Surrogate-model predictions

Compound & Space group & Case & Method & Remark & Result \\
\hline
monoclinic HfO2 & - & tin atom occupying a hafnium site next to an extra, interstitial manganese atom & ML-HSE06 & - & binding energy of the +3 complex 0.34 eV \\
zinc-blende GaP & F-43m & Zn replacing a Ga atom next to a C interstitial & surrogate HSE06 & shallow levels aren't counted & transition level above valence band (+1/0) 0.54 eV \\
β-Ga2O3 & - & nearest-neighbor pair of a Fe interstitial and an extra, interstitial C atom & estimated HSE06 & - & binding energy of the +1 complex 0.55 eV \\
wurtzite ZnO & - & Nb occupying one Zn site in the first coordination shell of Sb substituting for Zn & estimated HSE06 & shallow levels aren't counted & thermodynamic +5/+4 level above the valence band 0.68 eV \\
hexagonal La2O3 & P-3m1 & C on O's site next to C on O's site & estimated HSE06 & - & Fermi-level-dependent binding energy at mid-gap 2.86 eV \\
corundum (Al2O3) & - & Ta_Al-Y_Al complex & ML-HSE06 & - & energy released by the reaction Ta_Al(0) + Y_Al(0) → Ta_Al–Y_Al(0) 0.49 eV \\
hexagonal GeO2 & - & complex of substitutional S on the O sublattice and Si substituting for O & ML-estimated HSE06 & - & fixed-charge binding energy (q = +2) 1.62 eV \\
monoclinic ZrO2 & - & pair made of Al at the Zr position and a vanadium interstitial & estimated DFT-HSE06 & shallow levels aren't counted & transition level above valence band (0/-1) 4.4 eV \\